Estimated by a model fitted to DFT

Compound  Symmetry  System  Theory  Remark  Result
monoclinic hafnium oxide  -  Si_Hf-Mn_i  ML-estimated DFT-HSE06  shallow levels aren't counted  transition level ε(2−/3−) measured from the VBM 5.46 eV
3C-silicon carbide  -  Al_Si-O_i  estimated DFT-HSE06  shallow levels aren't counted  transition level ε(1+/0) measured from the VBM 0.27 eV
θ-alumina  C2/m  Ca_Al-Si_O  estimated DFT-HSE06  shallow levels aren't counted  transition level ε(5+/3+) measured from the VBM 0.86 eV
beta-gallium oxide  -  Li_Ga-O_i  surrogate DFT-HSE06  shallow levels aren't counted  transition level ε(0/1−) measured from the VBM 1.85 eV
alpha-quartz silica  P3_221  Va_Si-N_i  ML-estimated DFT-HSE06  shallow levels aren't counted  transition level ε(2−/3−) measured from the VBM 5.75 eV